Predictions of a model fitted to DFT

With ML-r²SCAN, we obtain for the Na impurity in Au at T = 650 K a grain boundary segregation free energy of -0.23 eV.
Calculations on the Hf impurity in Ni at T = 700 K with ML-r²SCAN yield a grain boundary segregation free energy of -0.89 eV.